Approximate values: calculated results with some random noise added.

This section concerns the gallium atom replacing silicon at film site 10, with 5 titanium and 3 silicon neighbours, in wide sample 6 of an amorphous Ti0.50Si0.50 contact to silicon, whose shift of the electron barrier in approximate HSE06 with spin–orbit coupling is 0.02 eV.
The short answer is that the approximate HSE06 (VASP, unrelaxed, k points: 2) shift of the electron barrier for As in a void of the film (site 1, with 1 Ti, 3 Ge and 4 Si as neighbours) at a contact of amorphous Ti0.50(Si,Ge)0.50 on Si0.5Ge0.5, sample 14 is about 0.0 eV.
The predicted shift of the electron barrier for substitutional Ga on Si site 2 of plane 3, with 4 Si nearest neighbors, in sample 1 of an amorphous Ti0.50Si0.50 contact to Si, using approximate r2SCAN (VASP, unrelaxed, k points: 2), is 0.33 eV.
Next is Ga for Ge in plane 4 (site 4, with 2 Ge and 2 Si as neighbours) at a contact of amorphous Ti0.50(Si,Ge)0.50 on Si0.5Ge0.5, sample 1, where approximate r2SCAN (VASP, unrelaxed, k points: 2) puts the shift of the electron barrier at about 0.88 eV.
Modelling a substitutional sulfur impurity at the a-Ti0.50(Si,Ge)0.50-on-Si0.5Ge0.5 contact (sample 12, atomic plane 1, Si site 1, first shell of 2 Ge and 2 Si) with approximate r2SCAN (Ansatz, unrelaxed), one finds that the shift of the electron barrier is -0.76 eV.
For a substitutional sulfur impurity at the amorphous-Co0.50Si0.50-on-Si contact (sample 2, atomic plane 2, Si site 4, first shell of 1 Co and 4 Si), the shift of the electron barrier at the approximate r2SCAN (VASP, relaxed, force limit: 0.01) level of theory is about -0.53 eV.
The short answer is that the approximate r2SCAN (VASP, relaxed, k points: 4) shift of the electron barrier for S for Si in plane 3 (site 1, with 3 Ge and 1 Si as neighbours) at a contact of amorphous Ti0.33(Si,Ge)0.67 on Si0.5Ge0.5, sample 4 is about -0.54 eV.
Approximate HSE06 (VASP, unrelaxed, spin: True, spin orbit: False) predicts the shift of the electron barrier for a substitutional antimony impurity at the amorphous-Co0.50Si0.50-on-Si contact (sample 2, atomic plane 2, Si site 4, first shell of 1 Co and 4 Si) to be -0.3 eV.
Question: For substitutional Al on Si site 3 of plane 4, with 4 Si nearest neighbors, in wide sample 3 of an amorphous Ti0.50Si0.50 contact to Si, what is the shift of the electron barrier in approximate r2SCAN (Ansatz, unrelaxed, k points: 3)? Answer: about 0.25 eV.
For the shift of the electron barrier of substitutional In on Si site 1 of plane 3, with 4 Si nearest neighbors, in sample 11 of an amorphous Ti0.50Si0.50 contact to Si, approximate HSE06 with spin–orbit coupling yields 0.08 eV.
Method: approximate HSE06 with spin–orbit coupling; property: shift of the electron barrier; structure: Sb substituting for Si in plane 1 of the amorphous Ti0.50(Si,Ge)0.50 contact interface with Si0.5Ge0.5 (site 5, 4 Ti and 2 Si neighbors, wide sample 4); value: about 0.12 eV.
If approximate HSE06 with spin–orbit coupling is used for sample 22 of the contact of amorphous Ti0.50(Si,Ge)0.50 on Si0.5Ge0.5 with Ge replaced by P at plane 4, site 3 (2 Ge and 2 Si neighbours), the resulting shift of the electron barrier is -0.6 eV.
With exchange and correlation described by approximate HSE06 with spin–orbit coupling, the shift of the electron barrier for interface sample 2 of amorphous Ti0.50(Si,Ge)0.50 on Si0.5Ge0.5 with Ge replaced by P in layer 3 (site 4, 4-fold coordinated by Si) is -0.32 eV.
What does approximate HSE06 with spin–orbit coupling give for the shift of the electron barrier of S for Si in the film (site 2, with 5 Ti and 1 Si as neighbours) at a contact of amorphous Ti0.50Si0.50 on Si, wide sample 8? about 0.01 eV.
The entry for Se in a void of the film (site 1, with 1 Ti, 4 Ge and 4 Si as neighbours) at a contact of amorphous Ti0.50(Si,Ge)0.50 on Si0.5Ge0.5, sample 3 records the approximate r2SCAN (Ansatz, on VASP's structure, k points: 4) shift of the electron barrier as about 0.05 eV.
For a-Ti0.50Si0.50/Si contact sample #3 with Si-site Sb in the film (site #4, neighbors 7 × Ti, 3 × Si), approximate r2SCAN (VASP, relaxed) gives the shift of the electron barrier as about -0.13 eV.
Applied to Sn in a void of the film (site 1, with 1 Ti and 8 Si as neighbours) at a contact of amorphous Ti0.50Si0.50 on Si, sample 1, approximate r2SCAN (VASP, relaxed) gives the shift of the electron barrier as -0.02 eV.
